Estimates for ideal, clean interfaces

| crystal | theory | remark | result |
|---|---|---|---|
| tetragonal InGaP2(100) [zincblende (110)] on top of orthorhombic BaCl2(100) | ML-estimated r2SCAN+rVV10 | - | work of separation per unit area 0.41 J/m² |
| Pm-3m TiIr3(100) on Pm-3n Nb3Te(100) | ML-estimated r2SCAN+rVV10 | - | work of separation per unit area 5.15 J/m² |
| cubic RuAl(110) on top of orthorhombic Y3Ge5(001) | ML-estimated r2SCAN+rVV10 | - | work of separation per unit area 3.1 J/m² |
| Pb(001) bonded to Si-terminated W5Si3-structured W5Si3(110) | ML-estimated r2SCAN+rVV10 | this method has passed no lab check, and failed one on pairs that react | interface separation energy 1.09 J/m² |
| cubic V3Sn(100) on top of TiSi2(111) (Fddd) | ML-estimated r2SCAN+rVV10 | - | work of separation per unit area 3.62 J/m² |
| P-6m2 ZrTe(10-10) on P-4m2 InGaP2(112) [zincblende (110)] | ML-estimated r2SCAN+rVV10 | this method failed a lab check: work of separation | work of separation per unit area 0.45 J/m² |
| orthorhombic CrB(010) on top of trigonal CaZn2P2(0001) | ML-estimated r2SCAN+rVV10 | this method failed a lab check: work of separation | work of separation per unit area 2.44 J/m² |
| rhombohedral TlBiTe2(0001) on top of orthorhombic GeSe(100) | ML-estimated r2SCAN+rVV10 | - | work of separation per unit area 0.34 J/m² |
| full-Heusler Co2MnSn(110) on top of cubic CoSi2(110) | ML-estimated r2SCAN+rVV10 | - | work of separation per unit area 3.85 J/m² |
| Y(0001) on Mo2C(111) (ζ-Fe2N structure) | ML-estimated r2SCAN+rVV10 | this method has passed no lab check, and failed one on pairs that react | interface separation energy 3.4 J/m² |
| Li(110) bonded to anti-anatase-structured Mo2N(001) | ML-estimated r2SCAN+rVV10 | this method has passed no lab check, and failed one on pairs that react | interface separation energy 2.29 J/m² |
| Mg(0001) on GeO2(110) (rutile structure) | ML-estimated r2SCAN+rVV10 | this method failed a lab check: a work of adhesion's change between two substrates | interface separation energy 1.74 J/m² |